ML-r2SCAN+rVV10 predicts that monolayer InSe on Ag(111) has a work of adhesion W_adh for rigid separation of 0.6 J/m^2.

ML-r2SCAN+rVV10 gives monolayer WS2 contacted by TiN(110) a work of adhesion W_adh for rigid separation of 1.1 J/m^2.

ML-r2SCAN+rVV10 predicts that monolayer WSi2N4 contacted by Au(110) has a work of adhesion W_adh for rigid separation of 0.5 J/m^2.

ML-r2SCAN+rVV10 predicts that monolayer ZrS3 on As(01-12) has a work of adhesion W_adh for rigid separation of 0.3 J/m^2.

ML-r2SCAN+rVV10 predicts that monolayer ZrS2 contacted by PtTe has a work of adhesion W_adh for rigid separation of 0.3 J/m^2.

ML-r2SCAN+rVV10 predicts that monolayer PbI2 contacted by Rh(100) has a work of adhesion W_adh for rigid separation of 1.9 J/m^2.

ML-r2SCAN+rVV10 predicts that monolayer GaS contacted by ZrC(100) has a work of adhesion W_adh for rigid separation of 0.5 J/m^2.

ML-r2SCAN+rVV10 predicts that monolayer PtS2 contacted by Ni(100) has a work of adhesion W_adh for rigid separation of 2.1 J/m^2.

ML-r2SCAN+rVV10 gives monolayer SnS2 contacted by Sb(0001) a work of adhesion W_adh for rigid separation of 0.3 J/m^2.

ML-r2SCAN+rVV10 gives monolayer GeSe contacted by IrTe2 a work of adhesion W_adh for rigid separation of 0.4 J/m^2.

ML-r2SCAN+rVV10 gives monolayer BiOBr contacted by Pd(110) a work of adhesion W_adh for rigid separation of 0.8 J/m^2.

ML-r2SCAN+rVV10 predicts that monolayer TiS3 contacted by Pt(110) has a work of adhesion W_adh for rigid separation of 2.1 J/m^2.

ML-r2SCAN+rVV10 predicts that monolayer ZrS2 contacted by Mo(110) has a work of adhesion W_adh for rigid separation of 2.5 J/m^2.

ML-r2SCAN+rVV10 predicts that monolayer Bi2Se3 contacted by Sb(0001) has a work of adhesion W_adh for rigid separation of 0.3 J/m^2.

ML-r2SCAN+rVV10 gives monolayer WSSe (S side down) contacted by Ru(0001) a work of adhesion W_adh for rigid separation of 1.5 J/m^2.

ML-r2SCAN+rVV10 predicts that monolayer PbI2 on Bi(0001) has a work of adhesion W_adh for rigid separation of 0.2 J/m^2.

ML-r2SCAN+rVV10 gives monolayer SnO contacted by Au(110) a work of adhesion W_adh for rigid separation of 1.2 J/m^2.

ML-r2SCAN+rVV10 predicts that monolayer Bi2Se3 contacted by Cu(111) has a work of adhesion W_adh for rigid separation of 1.1 J/m^2.

ML-r2SCAN+rVV10 gives monolayer GaTe contacted by CoSi2(110) a work of adhesion W_adh for rigid separation of 0.6 J/m^2.

ML-r2SCAN+rVV10 predicts that monolayer SnS2 on Sb(01-12) has a work of adhesion W_adh for rigid separation of 0.3 J/m^2.

ML-r2SCAN+rVV10 predicts that monolayer ZrSe3 contacted by Ag(111) has a work of adhesion W_adh for rigid separation of 1.2 J/m^2.

ML-r2SCAN+rVV10 gives monolayer antimonene contacted by Cu(100) a work of adhesion W_adh for rigid separation of 1.2 J/m^2.

ML-r2SCAN+rVV10 gives monolayer GaS contacted by Ta(111) a work of adhesion W_adh for rigid separation of 5.8 J/m^2.

ML-r2SCAN+rVV10 predicts that monolayer Sb2Te3 contacted by Sn(100) has a work of adhesion W_adh for rigid separation of 0.4 J/m^2.

ML-r2SCAN+rVV10 gives monolayer SnS2 contacted by Pb(110) a work of adhesion W_adh for rigid separation of 0.5 J/m^2.

ML-r2SCAN+rVV10 predicts that monolayer PbI2 on Pb(111) has a work of adhesion W_adh for rigid separation of 0.3 J/m^2.

ML-r2SCAN+rVV10 gives monolayer MoSSe (Se side down) on RhTe2 a work of adhesion W_adh for rigid separation of 0.3 J/m^2.

ML-r2SCAN+rVV10 predicts that monolayer PtS2 contacted by NiAl(110) has a work of adhesion W_adh for rigid separation of 1.4 J/m^2.

ML-r2SCAN+rVV10 predicts that monolayer Sb2Te3 contacted by As(01-12) has a work of adhesion W_adh for rigid separation of 0.3 J/m^2.

ML-r2SCAN+rVV10 gives monolayer MoSSe (S side down) contacted by TiTe2 a work of adhesion W_adh for rigid separation of 0.3 J/m^2.

ML-r2SCAN+rVV10 gives monolayer PdSe2 on Ni(111) a work of adhesion W_adh for rigid separation of 2.6 J/m^2.